Estimates, from a fitted model

# ML-estimated highest optical phonon frequency [cm^-1]; ML-estimated coefficient of linear thermal expansion [10⁻⁶/K]; ML-estimated Debye temperature [K]; ML-estimated thermal conductivity [W/(cm K)]
Si0.92Sn0.08: 516 3.2 523 0.249
Ti2PC: 592 9.1 711 0.249
Ga(BrO3)3: 890 34.6 262 0.0194
HfTe2O7: 904 7.7 322 0.0254
Sr6Ta2SnSe5O7: 663 13.0 275 0.0121
ZrGe: 265 9.9 416 0.162
Cs2NiN2 (cesium nickel nitride): 1084 25.9 154 0.0175
ZnCo6Ge3O13: 791 9.8 498 0.0393
Sm6Co(SnS7)2: 374 11.7 271 0.0090
Co0.97Fe0.03CN2: 1998 10.8 547 0.125
Na2P3 (Fmmm): 483 24.8 335 0.0239
LiGe6 (lithium germanide): 347 12.1 323 0.149
Mn3NiSb2O9: 725 9.1 480 0.0422
KSrP3O9 (P212121): 1215 17.9 391 0.0130
La2In2O (lanthanum indium oxide): 326 14.0 234 0.136
Hf2SnH3CN6: 2907 9.9 317 0.0306
Rb2LuC2O6F: 1529 20.5 312 0.0125
YbSb2Au: 160 16.2 172 0.125
potassium hexachloroniobate(V): 367 34.2 167 0.0090
lead disulfide: 471 15.9 206 0.0146
RbAgH3 (rubidium silver hydride): 1631 30.9 212 0.0168
Li2P3 (lithium phosphide): 523 17.2 438 0.0366
TiSnTe4 (titanium tin telluride): 248 15.5 172 0.0102
S0.45PbO0.55: 334 19.5 160 0.0167